Task: estimate the ML-r2SCAN meta-GGA result for AlNi3Ge (P-1).
Answer: formation energy from the elements -0.37 eV atom⁻¹

Q: What does ML-r2SCAN meta-GGA give for a MoTi/amorphous HfSiO4 gate stack (remark: a learned potential made the glass; this method failed a lab check)?
A: The effective work function is 4.02 eV.

Q: What does ML-HSE06 + spin-orbit coupling give for the InGaAs (In fraction 0.6875)–In0.125Al0.75Ga0.125As0.4375Sb0.5625 heterointerface, (001) orientation, at the in-plane lattice constant of InP (remark: this method failed a lab check)?
A: The band offset VBM(In0.6875Ga0.3125As) − VBM(In0.125Al0.75Ga0.125As0.4375Sb0.5625) is -0.15 eV.

Task: estimate the ML-r2SCAN+D3 result for GaTe glass (remark: a learned potential made the glass).
Answer: formation energy -0.37 eV atom⁻¹

Task: estimate the ML-r2SCAN with HSE06 band edges result for Ga on Ge's site in Sr3Ta6Ge4O26 (P-62m) (remark: further charges may be stable).
Answer: charge-state transition level (0/-) referenced to the VBM 1.23 eV

Task: estimate the ML-RPBE result for Sc2H3 (1 1 1) (P42/mcm).
Answer: sulfur adsorption energy calculated with the RPBE functional -2.79 eV

Q: What does ML-r2SCAN meta-GGA give for SiMgTaON glass (26.2 at.% Si, 8.1 at.% Mg, 2.6 at.% Ta, 55.6 at.% O and 7.6 at.% N) (remark: a learned potential made the glass)?
A: The estimated Eg including tail states is 3.48 eV.

Task: estimate the ML-r2SCAN+rVV10 result for SnSb11 (Pmma).
Answer: estimated E_gap 0.00 eV

Q: What does ML-r2SCAN+rVV10 with HSE06 band edges give for As(0001) on NaMgF3(101) (remark: this method failed a lab check)?
A: The Ec − EF at the interface is 4.37 eV.

Task: estimate the ML-r2SCAN+rVV10 result for zirconium niobium aluminum titanium oxide glass (Nb/(Zr+Nb+Al+Ti) = 0.15, Al/(Zr+Nb+Al+Ti) = 0.13, Ti/(Zr+Nb+Al+Ti) = 0.11) (remark: a learned potential made the glass).
Answer: formation energy -3.44 eV atom⁻¹

Q: What does ML-r2SCAN+U give for MgNiMoO9P2 (Pnma) (at 300 K)?
A: The isotopically pure lattice thermal conductivity is 3.3 W/(m·K).

Q: What does ML-HSE06 + spin-orbit coupling give for the ZnSeTe (Te fraction 0.5625)–HgCdS (Hg fraction 0.1875) heterointerface, (001) orientation, at the in-plane lattice constant of MgS0.375Se0.625 (remark: this method failed a lab check)?
A: The band offset CBM(Hg0.1875Cd0.8125S) − CBM(ZnSe0.4375Te0.5625) is -1.23 eV.